Zn7CdPd8I48 (R3) by ML-r2SCAN+U+rVV10 → effective mass of electrons 2.17 mₑ